Surrogate-model predictions

α-Al<sub>2</sub>O<sub>3</sub>, Hf replacing Al neighboring Sn replacing Al by surrogate hybrid DFT (HSE06) → pair binding energy ((Hf<sub>Al</sub>-Sn<sub>Al</sub>)[0] from Hf<sub>Al</sub>[+] + Sn<sub>Al</sub>[-], positive if bound) 1.55 eV
InGaZnO<sub>4</sub> [P2/m], Cd replacing Ga neighboring a H interstitial defect, atomically ordered alloy by ML-estimated hybrid DFT (HSE06) → pair binding energy ((Cd<sub>Ga</sub>-H<sub>i</sub>)[+] from Cd<sub>Ga</sub>[0] + H<sub>i</sub>[+], positive if bound) 0.28 eV
monoclinic ZrO<sub>2</sub>, Al replacing Zr neighboring a Na interstitial defect by estimated hybrid DFT (HSE06) → pair binding energy ((Al<sub>Zr</sub>-Na<sub>i</sub>)[+] from Al<sub>Zr</sub>[0] + Na<sub>i</sub>[+], positive if bound) 0.77 eV
h-BN [P6<sub>3</sub>/mmc], Cl replacing N neighboring S replacing N by estimated hybrid DFT (HSE06) → pair binding energy (neutral pair from neutral constituents, positive if bound) 0.75 eV
4H-SiC [P63mc], interstitial Co next to interstitial Na by surrogate hybrid DFT (HSE06) → pair binding energy ((Co<sub>i</sub>-Na<sub>i</sub>)[+] from Co<sub>i</sub>[0] + Na<sub>i</sub>[+], positive if bound) 0.34 eV
wurtzite AlN [P63mc], Y on Al's site next to Zn on Al's site by estimated hybrid DFT (HSE06) → pair binding energy ((Y<sub>Al</sub>-Zn<sub>Al</sub>)[+] from Y<sub>Al</sub>[0] + Zn<sub>Al</sub>[+], positive if bound) 0.23 eV
wurtzite ZnO, Ca replacing Zn neighboring S replacing O by surrogate hybrid DFT (HSE06) → pair binding energy ((Ca<sub>Zn</sub>-S<sub>O</sub>)[0] from Ca<sub>Zn</sub>[0] + S<sub>O</sub>[0], positive if bound) -0.3 eV
zinc-blende Si<sub>0.5</sub>Ge<sub>0.5</sub> [F-43m], Cd replacing Ge neighboring Sb replacing Si, atomically ordered alloy by ML-predicted hybrid DFT (HSE06) → pair binding energy (Fermi energy at the valence band edge, positive if bound) 0.51 eV
diamond-cubic Ge [Fd-3m], Si substitutional neighboring a vanadium substitutional by ML-estimated hybrid DFT (HSE06) → pair binding energy ((Si<sub>Ge</sub>-vanadium<sub>Ge</sub>)[+] from Si<sub>Ge</sub>[0] + vanadium<sub>Ge</sub>[+], positive if bound) -0.02 eV
monoclinic Ga<sub>2</sub>O<sub>3</sub>, Cl replacing O neighboring a F interstitial defect by ML-hybrid DFT (HSE06) → pair binding energy ((Cl<sub>O</sub>-F<sub>i</sub>)[0] from Cl<sub>O</sub>[+] + F<sub>i</sub>[-], positive if bound) 0.88 eV
bixbyite In2O3 [Ia-3], Li on In's site next to a vacancy of O by estimated hybrid DFT (HSE06) → pair binding energy ((Li<sub>In</sub>-Va<sub>O</sub>)[+] from Li<sub>In</sub>[-] + Va<sub>O</sub>[2+], positive if bound) 1.71 eV
CuAu-type In<sub>0.5</sub>Ga<sub>0.5</sub>As, Fe replacing In neighboring Zr replacing Ga, atomically ordered alloy by ML-predicted hybrid DFT (HSE06) → pair binding energy (Fermi energy at the valence band edge, positive if bound) 0.12 eV
wurtzite GaN [P63mc], La on Ga's site next to Mn on Ga's site by ML-estimated hybrid DFT (HSE06) → pair binding energy ((La<sub>Ga</sub>-Mn<sub>Ga</sub>)[+] from La<sub>Ga</sub>[0] + Mn<sub>Ga</sub>[+], positive if bound) 0.41 eV
rutile SnO2 [P42/mnm], Sc on Sn's site next to Y on Sn's site by surrogate hybrid DFT (HSE06) → pair binding energy ((Sc<sub>Sn</sub>-Y<sub>Sn</sub>)[-] from Sc<sub>Sn</sub>[0] + Y<sub>Sn</sub>[-], positive if bound) 0.48 eV
diamond cubic Si [Fd-3m], Pd on Si's site next to Pt on Si's site by ML-estimated hybrid DFT (HSE06) → pair binding energy ((Pd<sub>Si</sub>-Pt<sub>Si</sub>)[2-] from Pd<sub>Si</sub>[-] + Pt<sub>Si</sub>[-], positive if bound) 1.02 eV
monoclinic HfO<sub>2</sub> [P2<sub>1</sub>/c], Cu replacing Hf neighboring La replacing Hf by ML-hybrid DFT (HSE06) → pair binding energy ((Cu<sub>Hf</sub>-La<sub>Hf</sub>)[-] from Cu<sub>Hf</sub>[0] + La<sub>Hf</sub>[-], positive if bound) 1.28 eV
MgO [Fm-3m], F interstitial defect neighboring a Fe interstitial defect by estimated hybrid DFT (HSE06) → pair binding energy ((F<sub>i</sub>-Fe<sub>i</sub>)[0] from F<sub>i</sub>[-] + Fe<sub>i</sub>[+], positive if bound) 0.76 eV
zinc-blende GaAs [F-43m], Si on Ga's site next to interstitial K by ML-predicted hybrid DFT (HSE06) → pair binding energy ((Si<sub>Ga</sub>-K<sub>i</sub>)[2+] from Si<sub>Ga</sub>[+] + K<sub>i</sub>[+], positive if bound) -0.32 eV
α-quartz SiO2 [P3221], Nb on Si's site next to interstitial N by ML-hybrid DFT (HSE06) → pair binding energy ((Nb<sub>Si</sub>-N<sub>i</sub>)[+] from Nb<sub>Si</sub>[+] + N<sub>i</sub>[0], positive if bound) 0.79 eV
rutile TiO<sub>2</sub>, Ga replacing Ti neighboring P replacing O by surrogate hybrid DFT (HSE06) → pair binding energy ((Ga<sub>Ti</sub>-P<sub>O</sub>)[2-] from Ga<sub>Ti</sub>[-] + P<sub>O</sub>[-], positive if bound) 0.27 eV
ordered Hf<sub>0.5</sub>Zr<sub>0.5</sub>O<sub>2</sub> [Pc], Ba replacing Zr neighboring a vacant O site, atomically ordered alloy by estimated hybrid DFT (HSE06) → pair binding energy ((Ba<sub>Zr</sub>-Va<sub>O</sub>)[4-] from Ba<sub>Zr</sub>[2-] + Va<sub>O</sub>[2-], positive if bound) 0.35 eV
diamond (C), P substitutional neighboring a F interstitial defect by ML-estimated hybrid DFT (HSE06) → pair binding energy ((P<sub>C</sub>-F<sub>i</sub>)[0] from P<sub>C</sub>[+] + F<sub>i</sub>[-], positive if bound) 0.97 eV
rhombohedral perovskite LaAlO<sub>3</sub>, Ta replacing La neighboring Zr replacing Al by surrogate hybrid DFT (HSE06) → pair binding energy (Fermi energy at mid-gap, positive if bound) 0.01 eV
hafnon (HfSiO<sub>4</sub>), Cl replacing O neighboring La replacing Si by estimated hybrid DFT (HSE06) → pair binding energy ((Cl<sub>O</sub>-La<sub>Si</sub>)[3+] from Cl<sub>O</sub>[+] + La<sub>Si</sub>[2+], positive if bound) 0.56 eV